Estimates for ideal, clean interfaces

film of tetragonal barium trisulfide (100) on trigonal praseodymium oxysulfide (0001); estimated r²SCAN+rVV10; work per unit area to separate the interface into two free surfaces 0.71 J m-2
film of rhombohedral RbHoSe<sub>2</sub>(11-20) on rhombohedral RbDyS<sub>2</sub>(0001); estimated r²SCAN+rVV10; work per unit area to separate the interface into two free surfaces 0.27 J m-2
film of double perovskite tricalcium tungstate (010) on orthorhombic lanthanum indate (100); estimated r²SCAN+rVV10; work per unit area to separate the interface into two free surfaces 2.54 J m-2
P63/m Ti3Se4(10-10) on P63/mmc Re(0001); estimated r²SCAN+rVV10; work per unit area to separate the interface into two free surfaces 1.98 J m-2
film of fcc copper(111) on rhombohedral MgPdF<sub>6</sub>(0001); estimated r²SCAN+rVV10 (remark: this method failed a lab check: work of separation); work per unit area to separate the interface into two free surfaces 2.47 J m-2
film of tetragonal PdHg(101) on tetragonal Ta<sub>2</sub>Ni(110); estimated r²SCAN+rVV10; work per unit area to separate the interface into two free surfaces 3.64 J m-2
Ni(001) on TaN-ended Ta2N(10−11) (ε-Fe2N structure); estimated r²SCAN+rVV10 (remark: this method has passed no lab check, and failed one on pairs that react); reversible work per unit area to separate the interface into two free surfaces 3.57 J m-2
film of titanium disilicide (010) [Cmcm] on FeB-type zirconium monogermanide (001); estimated r²SCAN+rVV10; work per unit area to separate the interface into two free surfaces 2.73 J m-2
film of tetragonal BaNb<sub>4</sub>O<sub>6</sub>(001) on B32 LiGa(110); estimated r²SCAN+rVV10; work per unit area to separate the interface into two free surfaces 1.29 J m-2
Cmcm YGe(010) on P63/mmc Ru(10-10); estimated r²SCAN+rVV10; work per unit area to separate the interface into two free surfaces 4.06 J m-2
film of delafossite PtCoO<sub>2</sub>(01-12) on orthorhombic gold(III) oxide (100); estimated r²SCAN+rVV10 (remark: this method failed a lab check: work of separation); work per unit area to separate the interface into two free surfaces 1.85 J m-2
Cmcm HfSi2(021) on C2/m TaAs2(20-1); estimated r²SCAN+rVV10; work per unit area to separate the interface into two free surfaces 1.84 J m-2